At the ML-HSE06+SOC level, the GaAs/Si heterojunction on InP(001) (remark: this method failed a lab check) shows a conduction band step from GaAs to Si of -0.41 eV.

At the ML-r2SCAN, quasi-harmonic to first order level, Ta2Nb4Au3C3 (C2/c) shows an αV/3 at 300 K (r2SCAN) of 7.3 ppm/°C.

At the ML-r2SCAN+rVV10 on a learned potential's paths level, K migration by the interstitial mechanism in K2AuBi (Cmcm) (charge: 1, path: the easiest) shows a migration energy barrier of 0.04 eV.

According to ML-r2SCAN, quasi-harmonic to first order, LaLu4O10 (P-1, #2) has an αV/3 at 300 K (r2SCAN) of 7.7 ppm/°C.